Rough figures, taken from calculations and perturbed at random

At the approximate HSE06 level, interstitial Co diffusion in monoclinic HfO2 (P21/c, #14) (q=0, unpaired electrons: 1) shows a migration barrier in the (1 0 0) plane of 1.77 eV.